Surrogate-model predictions

[ML-predicted HSE06] zinc blende GaAs, vacant As site complexed with interstitial Cl (remark: shallow levels aren't counted): (-1/-2) thermodynamic transition level above the valence band edge = 1.21 eV
[ML-estimated r²SCAN] diamond-cubic Si, Va_Si-mediated B_Si diffusion, q = -2: migration barrier = 2.12 eV
[ML-predicted HSE06] β-Si3N4 in P63/m, Zn on Si's site next to interstitial H: complex binding energy for Fermi energy at mid-gap (positive if bound) = 2.06 eV
[surrogate HSE06] bixbyite In2O3, In-site Na complexed with O-site Te: complex binding energy for neutral pair from neutral constituents (positive if bound) = 3.52 eV
[ML-predicted HSE06] InGaZnO4 in P2/m, no. 10, In-site Mn complexed with Ga-site Si, long-range-ordered alloy: complex binding energy for Mn_In^{×} + Si_Ga^{•} ⇌ (Mn_In–Si_Ga)^{•} (positive if bound) = 0.05 eV
[ML-estimated HSE06] zinc blende SiGe, Si-site C complexed with interstitial Mn, long-range-ordered alloy: complex binding energy for C_Si^{×} + Mn_i^{•} ⇌ (C_Si–Mn_i)^{•} (positive if bound) = 0.34 eV
[ML-HSE06] monoclinic ZrO2 in P21/c, no. 14, Zr-site Mg complexed with Zr-site Na: complex binding energy for Mg_Zr′′ + Na_Zr′ ⇌ (Mg_Zr–Na_Zr)′′′ (positive if bound) = 0.49 eV
[ML-HSE06] rutile GeO2, Ge-site C complexed with Ge-site Nb: complex binding energy for C_Ge^{×} + Nb_Ge^{•} + 2 e⁻ ⇌ (C_Ge–Nb_Ge)′ (positive if bound) = 0.66 eV